Estimates, from a fitted model

compound | ML-estimated energy gap [eV]
H3CSeBr3 = 3.12
H4AuC2N3Cl2 = 3.12
Cr0.6298W0.0402S2 = 1.13
Cs2ZnSi0.68Ge2.32Te8 = 1.08
Tl0.25Na0.75TaS3 = 1.30
cubic Nd2NbFeO7 (space group Fd-3m) = 2.12
rhombohedral RbNiO2 (space group R-3m) = 1.03
Gd0.9La0.1V2BiO8 = 2.68
Na0.5Ag0.5GaGe3S8 = 2.91
Be0.1Co0.9Br2O6 = 3.54
Ba4GeTi3O12 = 3.34
CsSn0.21Pb0.79I3 = 1.50
Sr3S3BrO8 = 5.18
BaFe2SSe2 = 0.25
KScCd3Te3O12 = 3.72
Ga0.9In0.1As = 1.26
BeO0.3Te0.7 = 1.63
Zn0.16Cd2.84P2 = 0.76
Sr1.9Ba0.1Bi2O2Te3 = 0.91
MoTe1.9Si0.1 = 0.44
SiNiO3 = 4.65
GeSbTe3 = 0.43
Cs0.12Rb0.88HgBr3 = 3.04
orthorhombic Li0.8Na0.2VCuO4 (space group Imma) = 2.12
CdRhBr5 = 1.97
Sb0.93Au0.07SeI = 1.50
Zr2La3HfAlS13 = 1.90
Zn(ScO3)2 = 4.61
TePbSe3 = 0.97
Mn3Nb2FeO9 = 1.96
Pd(ClO3)2 (space group Pbca) = 2.36
RbGdCdSe3 = 2.71